Estimates from a network trained on simulations (not calculations).

Formula, Symmetry, Method, Result
La6SnBi2Te3, C2/m, ML-r2SCAN+rVV10, E_form (SOC) -1.5 eV/atom
Ca4NiGa3, Pmm2, ML-DFT (r2SCAN), mean interband ε″ (800–2500 nm) 29